Estimates only: a machine-learned model predicted what each named method would give, and no value below is a calculation or measurement. Some random noise has been added.

Q: What is the estimated r2SCAN relaxed work of separation (cost per unit area of detaching the film, with the impurity on the more favourable face) for Ag(111) on K2NiF4-type Sr2TiO4(001) with C at an areal density of 8.9 nm^-2 trapped beneath the film (remark: not checked against measurements)? A: 1.0 J/m².
Estimated r2SCAN+rVV10 | BaO-ended cubic perovskite-type BaTiO3(001) coated with Bi(0001), with B at 13.5 atoms per nm² at the boundary (remark: this method failed a lab check: a work of adhesion's change between two substrates) | film-substrate work of separation (including relaxation, with the impurity remaining on the surface where it is more stable) | 0.1 J/m²
With exchange and correlation described by estimated r2SCAN, the work of separation (relaxed, with the impurity staying on whichever surface gives the lower energy) for the Al(001)/TiSi2(111) (C54 structure) boundary decorated with 2.2e14 S atoms per square centimetre (remark: not checked against measurements) is about 1.21 J/m2.
For the separation energy per unit area (after relaxation, impurity kept on the side that minimizes the energy) of the Fe(110)/PdCoO2(01-12) (delafossite structure) interface with C at a coverage of 3/4 ML (remark: not checked against measurements), estimated r2SCAN yields 1.3 J/m2.
In the case of Nb(110) deposited over B at a dose of 1.1e15 cm^-2 on MgO(001) (rock salt structure) (remark: not checked against measurements), the work of separation (relaxed separated slabs minus the joined interface, per unit area, with the impurity on its preferred side) from estimated r2SCAN is about 0.54 J/m².
For the work of separation (relaxed separated slabs minus the joined interface, per unit area, with the impurity on its preferred side) of Re(0001) on wurtzite-type ZnO(10-10) with Cl at a coverage of 0.67 ML where the two meet (remark: this method failed a lab check: a work of adhesion's change between two substrates), estimated r2SCAN+rVV10 yields about 0.5 J/m2.
Result for Mo(110) deposited over H at 0.86 monolayer coverage on ζ-Fe2N-type W2C(111) (remark: not checked against measurements), estimated r2SCAN level, interfacial work of separation (both surfaces relaxed, impurity retained by the one that binds it more strongly): 2.56 J/m2.
